Machine-learning estimates (not first-principles results):

With ML-r2SCAN, we obtain for amorphous Zr45Hf36Ta13Al6 oxide (remark: a learned potential made the glass) a static dielectric constant of 20.7.
With ML-r2SCAN, we obtain for (Ta2O5)0.505(Y2O3)0.297(SiO2)0.198 glass (remark: a learned potential made the glass) a static dielectric constant of 16.7.
Calculations on Hf0.7Ba0.3O0.78N0.613 glass with ML-r2SCAN (remark: a learned potential made the glass) yield a static dielectric constant of 18.6.
With ML-r2SCAN, we obtain for Ge16Se38S46 glass (at.%) (remark: a learned potential made the glass) a static dielectric constant of 6.17.
Calculations on Ge24As31S45 glass (at.%) with ML-r2SCAN (remark: a learned potential made the glass) yield a static dielectric constant of 10.0.
With ML-r2SCAN, we obtain for amorphous Si59P15Na15Ba11 oxide (remark: a learned potential made the glass) a static dielectric constant of 5.74.
Calculations on amorphous Si58Ta35B7 oxynitride with 64% N with ML-r2SCAN (remark: a learned potential made the glass) yield a static dielectric constant of 12.0.
Calculations on amorphous Si69B27Ti4 oxide with ML-r2SCAN (remark: a learned potential made the glass) yield a static dielectric constant of 3.79.
With ML-r2SCAN, we obtain for Hf0.7Al0.3O0.381N0.979 glass (remark: a learned potential made the glass) a static dielectric constant of 21.5.
Calculations on amorphous Al59Ti34Y7 oxide with ML-r2SCAN (remark: a learned potential made the glass) yield a static dielectric constant of 14.9.
With ML-r2SCAN, we obtain for (SiO2)0.5(ZrO2)0.46(HfO2)0.04 glass (remark: a learned potential made the glass) a static dielectric constant of 10.5.
Calculations on amorphous P19Se8S73 with ML-r2SCAN (remark: a learned potential made the glass) yield a static dielectric constant of 5.91.
With ML-r2SCAN, we obtain for SnO2–ZnO–In2O3 glass (53.5 mol% SnO2, 39.6 mol% ZnO, 7 mol% In2O3) (remark: a learned potential made the glass) a static dielectric constant of 14.9.
With ML-r2SCAN, we obtain for (WO3)0.52(MgO)0.35(Sc2O3)0.079(La2O3)0.051 glass (remark: a learned potential made the glass) a static dielectric constant of 12.7.
With ML-r2SCAN, we obtain for (HfO2)0.77(SiO2)0.23 glass (remark: a learned potential made the glass) a static dielectric constant of 14.4.
With ML-r2SCAN, we obtain for Al0.71Hf0.29O1.039N0.404 glass (remark: a learned potential made the glass) a static dielectric constant of 12.8.
Calculations on Ge50Te34Se16 glass (at.%) with ML-r2SCAN (remark: a learned potential made the glass) yield a static dielectric constant of 28.7.
With ML-r2SCAN, we obtain for Ge29As27Te9Se35 glass (at.%) (remark: a learned potential made the glass) a static dielectric constant of 14.7.
With ML-r2SCAN, we obtain for (ZnO)0.573(In2O3)0.274(SiO2)0.153 glass (remark: a learned potential made the glass) a static dielectric constant of 13.3.
With ML-r2SCAN, we obtain for (TeO2)0.82(PbO)0.18 glass (remark: a learned potential made the glass) a static dielectric constant of 23.7.
With ML-r2SCAN, we obtain for amorphous Ge14In8Sb6Se72 (remark: a learned potential made the glass) a static dielectric constant of 12.3.
Calculations on Ta51Ga26Se23 glass (at.%) with ML-r2SCAN (remark: a learned potential made the glass) yield a static dielectric constant of 18.2.
Calculations on Ge23Si16Se17S44 glass (at.%) with ML-r2SCAN (remark: a learned potential made the glass) yield a static dielectric constant of 8.7.
With ML-r2SCAN, we obtain for (Ga2O3)0.333(ZnO)0.362(La2O3)0.116(SnO2)0.188 glass (remark: a learned potential made the glass) a static dielectric constant of 14.7.